| Formula | Space group | Method | R2SCAN gap with the coupling [eV] |
|---|---|---|---|
| PbLuCuTe3 | Cmcm | ML-r²SCAN with spin–orbit coupling | 0.3 |